Machine-learning estimates, not calculations

formula & space group & case & theory & binding energy (positive if they attract) (S_N(+1) + Ta_B(0) → S_N–Ta_B(+1)) [eV] \\
\hline
h-BN & P63/mmc & first-neighbour pair formed by Ta on the B sublattice and S on the N sublattice & surrogate HSE06 & 1.05 \\